At the ML-r2SCAN+U level, Li₄CoF₆ (lithium cobalt fluoride) [Cmcm] shows a κph,min of 1.60 W/m-K.
At the ML-DFT (r2SCAN) level, ScV2SiP2N2 [P4/nmm] shows an interband ε2 at 5 eV of 10.1.
According to ML-DFT (r2SCAN), Sc4Rh2S [R-3m] has an Im(ε) at 633 nm of 12.5.
According to ML-r2SCAN+U, FePd₉O₁₀ (iron palladium oxide) [P2/m] has an E of 133 GPa.
According to ML-r2SCAN + spin-orbit coupling, (C2H5Cl4)(ClO3) [Cc] has a CB spin splitting of 0.2 meV.
According to ML-r2SCAN+rVV10, C₁₂H₁₂N₂O₁₆Yb₂ [P1̄] has an elastic modulus c13 of 24 GPa.
At the ML-r2SCAN+rVV10 level, MgIn₃PSe₄ [P1] shows an elastic modulus c66 of 21.6 GPa.
According to ML-DFT (r2SCAN), the (0 0 1) facet of Co₆PbSi (cobalt lead silicide) [P4/mmm] has an average surface stress (fxx + fyy)/2 (positive in tension) of 2.29 N/m.